Estimates from a network trained on simulations for possibly hypothetical materials (not first-principles results):

CrNb3Ru4 (P4/mmm) | ML-DFT (r2SCAN) | plasma frequency 3.81 eV
1L-PdS2/Ni (111) interface | ML-r2SCAN+rVV10 | unrelaxed work of separation 2.01 J/m²